Output of a DFT surrogate for materials that may not exist (not simulated directly).

When a tin(100) contact to single-layer platinum diselenide is calculated with ML-r2SCAN+rVV10 with HSE06 band edges (remark: this method failed a lab check), the n-type Schottky barrier is 0.71 eV.

We ran ML-r2SCAN with hybrid band edges on Zr0.8Hf0.2O1.22N0.52/single-layer molybdenum disulfide (remark: a learned potential made the glass; this method failed a lab check) and found that its conduction-edge offset (Zr0.8Hf0.2O1.22N0.52 relative to MoS2) is 1.51 eV.

When rhodium containing dissolved antimony at 750 kelvin is calculated with ML-DFT-r2SCAN, the grain-boundary segregation free energy ΔG_seg is -0.65 eV.

We ran ML-DFT-HSE06 on NaK6F12 (R-3) and found that its predicted energy band gap is 2.15 eV.

We ran ML-DFT-r2SCAN on the amorphous SiO2/HfO2 interface with 10.9×10¹⁴ cations per cm² (50% P, 50% Po) added as an oxide layer (remark: a learned potential made the glass; this method failed a lab check; the HfO2 is largely crystalline) and found that its change in threshold voltage is -1.020 V.

When ScMo2O7F (P2/c) is calculated with ML-DFT-r2SCAN, the B_0 is 117 GPa.

When the interface of AlAsP (P content 12.5%) with zinc selenide, (001) orientation, at the in-plane lattice constant of GaAs is calculated with ML-HSE06 with spin–orbit coupling (remark: this method failed a lab check), the valence band offset of AlAs0.875P0.125 with respect to ZnSe is 0.41 eV.

We ran ML-DFT-r2SCAN on Nd3Ga5O12 (Ia-3d) (remark: 4f levels left out) and found that its predicted energy band gap is 3.96 eV.